Surrogate-model predictions

With ML-r2SCAN+rVV10, we obtain for P63/mmc SrAgP(10-10) on R-3m KHoS2(10-14) a work of separation of 0.76 J/m2.
Calculations on orthorhombic TiSi(001) on a cubic SrHg(111) substrate with ML-r2SCAN+rVV10 yield a work of separation of 1.61 J/m2.
Calculations on P63/mmc Sm(0001) on P63/mmc AuSn(10-11) with ML-r2SCAN+rVV10 yield a work of separation of 2.71 J/m2.
With ML-r2SCAN+rVV10, we obtain for zircon-type NbBO4(100) on a hexagonal Ba4Ta2O9(0001) substrate a work of separation of 0.59 J/m2.
With ML-r2SCAN+rVV10, we obtain for La(001) on top of Hf-terminated orthorhombic perovskite-type SrHfO3(010) (remark: this method failed a lab check: a work of adhesion's change between two substrates) a work of separation of 1.57 J/m2.
Calculations on δ-TaNi3(001) on a rhombohedral CdCl2(0001) substrate with ML-r2SCAN+rVV10 (remark: this method failed a lab check: work of separation) yield a work of separation of 0.45 J/m2.
With ML-r2SCAN+rVV10, we obtain for tetragonal Pt3Ge(101) on a rhombohedral Sb2TeSe2(0001) substrate (remark: this method failed a lab check: work of separation) a work of separation of 0.93 J/m2.
Calculations on Fm-3m Ir2P(110) on Pm-3m ScF3(110) with ML-r2SCAN+rVV10 (remark: this method failed a lab check: work of separation) yield a work of separation of 0.6 J/m2.
Calculations on tetragonal WSi2(001) on a rhombohedral Bi2GeTe4(0001) substrate with ML-r2SCAN+rVV10 (remark: this method failed a lab check: work of separation) yield a work of separation of 0.63 J/m2.
With ML-r2SCAN+rVV10, we obtain for hexagonal MgB2(10-10) on an orthorhombic SrSn(111) substrate a work of separation of 1.98 J/m2.
Calculations on tetragonal Sn(110) on a chalcopyrite AgAlTe2(101) substrate with ML-r2SCAN+rVV10 (remark: this method failed a lab check: work of separation) yield a work of separation of 0.68 J/m2.
Calculations on TiSi2(111) (Fddd) on a cubic Si(100) substrate with ML-r2SCAN+rVV10 (remark: this method failed a lab check: work of separation) yield a work of separation of 2.02 J/m2.
With ML-r2SCAN+rVV10, we obtain for hexagonal PtSb(10-10) on a cubic NaBr(100) substrate (remark: this method failed a lab check: work of separation) a work of separation of 0.24 J/m2.
Calculations on Pm-3m LaCd(110) on P4/nmm ThOS(001) with ML-r2SCAN+rVV10 (remark: this method failed a lab check: work of separation) yield a work of separation of 1.24 J/m2.
Calculations on Os(0001) on top of lithiophosphate-type Li3PO4(010) with ML-r2SCAN+rVV10 (remark: this method failed a lab check: a work of adhesion's change between two substrates) yield a work of separation of 0.81 J/m2.
Calculations on orthorhombic Hf3AlN(010) on a tetragonal TiH2(101) substrate with ML-r2SCAN+rVV10 yield a work of separation of 2.73 J/m2.
With ML-r2SCAN+rVV10, we obtain for rhombohedral Fe2O3(0001) on an orthorhombic K2PtS2(001) substrate a work of separation of 0.99 J/m2.
With ML-r2SCAN+rVV10, we obtain for Fm-3m Li3Sb(100) on P21/c Ba3P14(010) a work of separation of 0.55 J/m2.
Calculations on TiAl(101) on top of spinel-type ZnGa2O4(001) with ML-r2SCAN+rVV10 (remark: this method failed a lab check: a work of adhesion's change between two substrates) yield a work of separation of 1.72 J/m2.
Calculations on cubic Ba3SnO(100) on a CsCl-type YAg(100) substrate with ML-r2SCAN+rVV10 yield a work of separation of 1.53 J/m2.
Calculations on cubic Co2MnSi(110) on a hexagonal Hf5Si3(10-10) substrate with ML-r2SCAN+rVV10 yield a work of separation of 4.07 J/m2.
Calculations on hexagonal ZnO(11-20) on an antifluorite Na2O(110) substrate with ML-r2SCAN+rVV10 yield a work of separation of 1.1 J/m2.
With ML-r2SCAN+rVV10, we obtain for cubic NdSe(100) on a face-centered cubic Th(100) substrate a work of separation of 1.34 J/m2.
Calculations on rhombohedral Ga7Te10(01-12) on a cuprite Cu2O(110) substrate with ML-r2SCAN+rVV10 yield a work of separation of 1.06 J/m2.